Surrogate-model predictions

[ML-predicted r²SCAN+rVV10] BN (110) [F-43m]/BaSnF6 (01-12) [R-3]: ideal work of separation = 1.31 J/m²
[ML-predicted r²SCAN+rVV10] Hf5Ge3 (10-10) [P63/mcm]/K2Te (110) [Fm-3m] (remark: this method failed a lab check: work of separation): ideal work of separation = 0.96 J/m²
[ML-predicted r²SCAN+rVV10] Fm-3m Rh(111) on Fm-3m PbF2(111) (remark: this method failed a lab check: work of separation): ideal work of separation = 0.82 J/m²
[ML-predicted r²SCAN+rVV10] BaNb7O9 (001) [P4/mmm]/TiAl (101) [P4/mmm]: ideal work of separation = 1.64 J/m²
[ML-predicted r²SCAN+rVV10] R-3m LiCoO2(10-14) on F-43m ZnTe(100): ideal work of separation = 0.54 J/m²
[ML-predicted r²SCAN+rVV10] Nb3Sn (110) [Pm-3n]/Cu2GeS3 (010) [Cc] (remark: this method failed a lab check: work of separation): ideal work of separation = 3.74 J/m²
[ML-predicted r²SCAN+rVV10] SrSn (010) [Cmcm]/BaF2 (111) [Fm-3m] (remark: this method failed a lab check: work of separation): ideal work of separation = 0.5 J/m²
[ML-predicted r²SCAN+rVV10] Nb3Pt (110) [Pm-3n]/TmTl (110) [Pm-3m]: ideal work of separation = 3.27 J/m²
[ML-predicted r²SCAN+rVV10] K (100) [Im-3m]/YB2 (11-20) [P6/mmm]: ideal work of separation = 0.77 J/m²
[ML-predicted r²SCAN+rVV10] P-3m1 SnS2(0001) on Cmcm InVO4(010): ideal work of separation = 0.22 J/m²
[ML-predicted r²SCAN+rVV10] Pm-3m Ni3Si(111) on Im-3m Ta(111): ideal work of separation = 4.97 J/m²
[ML-predicted r²SCAN+rVV10] YZn (100) [Pm-3m]/PtGe2 (010) [Pnnm]: ideal work of separation = 2.91 J/m²